These calculated values have been blurred a little, so none is exact.

What does approximate HSE06 give for the three-dimensional migration energy of Kᵢ diffusion in cubic zinc telluride (#216, zinc-blende, singly positive) (remark: The lowest form's or the saddle's largest moves, in the smaller cell and then in HSE06, add up to over 0.8 Å, so HSE06's value is less sure)? 0.6 eV.
For the LaScO₃/BiScO₃ interface (substrate: LaScO₃(001)) (remark: this method failed a lab check: barrier for electrons), the approximate dielectric-dependent hybrid + SOC electron barrier from LaScO₃ into BiScO₃ is about -1.89 eV.
The approximate r²SCAN+rVV10 with HSE06 band edges functional places the electron barrier from La₂O₃ into SrGeTeO₆ for SrGeTeO₆(0001) [P312] deposited on La₂O₃(0001) [P-3m1] at about -1.7 eV.
Within approximate HSE06, the binding energy for neutral pair from neutral constituents (positive means attraction) for a pair made of an oxygen monovacancy and an oxygen monovacancy (VO–VO) in α-quartz germanium dioxide (#152) comes to about -0.3 eV.
For the ZrSe₂/SnS₂ vdW heterojunction, we find the approximate r²SCAN+rVV10 with HSE06 band edges electron barrier from SnS₂ into ZrSe₂ to be about -0.40 eV.
The approximate HSE06 + SOC result for the dopant segregation energy referenced to the bulk of sample 13 of Si₀.₅Ge₀.₅ contacted by amorphous Ti₀.₅₀(Si,Ge)0.50 with the Si atom at site 2 of plane 4 (adjacent to 2 Ge and 2 Si) replaced by Se is -1.7 eV.
Note on Pt(110)/1L-ZrS₂ (remark: the sheet didn't stay whole): rigid work of separation with approximate r²SCAN+rVV10 is 2.2 J/m².
The approximate r2SCAN ΔE relative to the closest pair (lowest found, q = -2, d = 4.52 Å) for a pair made of a tellurium-for-phosphorus substitution and a gallium monovacancy (TeP–VGa) in zinc-blende gallium phosphide is 1.0 eV.
The approximate HSE06 result for the binding energy for neutral pair from neutral constituents (positive means attraction) of Ge on C's site next to Si on C's site in C (Fd-3m) is -2.71 eV.
For reference, the approximate r²SCAN+rVV10 with HSE06 band edges electron barrier from Mo₀.₂₅W₀.₇₅Te₂ into SnSe₂ for the SnSe₂/W₀.₇₅Mo₀.₂₅Te₂ vdW heterojunction (remark: unreliable, as it has next to no gap) is -0.9 eV.
Q: What is the approximate r2SCAN E(impurity at interface) − E(impurity in bulk Si) for tellurium occupying Ge or Si lattice sites at the interface of Si₀.₇₅Ge₀.₂₅ on (110)-oriented silicon (0.6·10¹⁴ at./cm²) (remark: the alloy is an ordered stand-in)? A: about -0.1 eV.
Checked the approximate r2SCAN relative energy ΔE at the substitutional Ge site in the third atomic layer of Si₀.₂₅Ge₀.₇₅ (main interface site taken as zero) for Sb_Ge or Sb_Si at the Ge/Si₀.₂₅Ge₀.₇₅(001) heterointerface (1.59·10¹⁴ at./cm²) (remark: the alloy is an ordered stand-in) and got about -0.03 eV.
In approximate r²SCAN (Ansatz, unrelaxed, k points: 4), the electron barrier height shift associated with the B-for-Si substitution at plane 2, site 2 (4-fold coordinated by Si) in a-Ti₀.₅₀Si₀.₅₀-on-Si contact sample 10 is about 0.4 eV.
For the E_b (solute–vacancy, positive = attractive) of vacancy-mediated tungsten diffusion on the gold sublattice in cubic gold (#225, fcc), approximate r2SCAN yields about 0.08 eV.
